Machine-learning estimates, not calculations

4H-silicon carbide [P63mc, No. 186], Cl_Si–Be_Si complex | surrogate HSE | pair binding energy (isolated defects minus complex) for Be_Si^-1 + Cl_Si^+3 -> (Be_Si-Cl_Si)^+2: 1.7 eV
ZB gallium arsenide, V_As–As_Ga complex | ML-predicted HSE | pair binding energy (isolated defects minus complex) for As_Ga^0 + V_As^+1 -> (As_Ga-V_As)^+1: 1.67 eV
diamond cubic Si [Fd-3m], Pd on Si's site next to interstitial Li | estimated HSE | pair binding energy (isolated defects minus complex) for Pd_Si^-1 + Li_i^+1 -> (Pd_Si-Li_i)^0: 0.68 eV
cubic yttrium oxide, N_O–B_Y complex | ML-estimated HSE | pair binding energy (isolated defects minus complex) for B_Y^-2 + N_O^-1 -> (B_Y-N_O)^-3: 0.24 eV
monoclinic ZrO2 [P21/c], Al on Zr's site next to C on Zr's site | ML-predicted HSE | pair binding energy (isolated defects minus complex) for Al_Zr^+1 + C_Zr^+2 -> (Al_Zr-C_Zr)^+3: 1.17 eV
monoclinic hafnium oxide [P21/c, No. 14], Li_i–F_i complex | surrogate HSE | pair binding energy (isolated defects minus complex) for F_i^0 + Li_i^+1 -> (F_i-Li_i)^+1: 0.45 eV
wurtzite gallium nitride [P63mc, No. 186], Zr_Ga–Mg_Ga complex | ML-HSE | pair binding energy (isolated defects minus complex) for Mg_Ga^-1 + Zr_Ga^+1 -> (Mg_Ga-Zr_Ga)^0: 0.54 eV
α-Al2O3 [R-3c], In on Al's site next to S on O's site | ML-HSE | pair binding energy (isolated defects minus complex) for In_Al^0 + S_O^0 -> (In_Al-S_O)^0: 0.26 eV
A-lanthanum oxide, Sr_La–Cd_La complex | estimated HSE | pair binding energy (isolated defects minus complex) for Cd_La^+1 + Sr_La^0 -> (Cd_La-Sr_La)^+1: 0.69 eV
zinc-blende ZnS [F-43m, No. 216], Cr_i–Be_i complex | ML-estimated HSE | pair binding energy (isolated defects minus complex) for Be_i^+2 + Cr_i^+1 -> (Be_i-Cr_i)^+3: -0.62 eV
monoclinic InGaZnO4 (IGZO) [P2/m, No. 10], Sc_Zn–Ga_O complex, ordered alloy | ML-predicted HSE | pair binding energy (isolated defects minus complex) for n-type limit, EF = Ec: 0.68 eV
tetragonal HfSiO4 (hafnium silicate) [I41/amd, No. 141], Cl_i–Al_Si complex | estimated HSE | pair binding energy (isolated defects minus complex) for neutral defects: 3.66 eV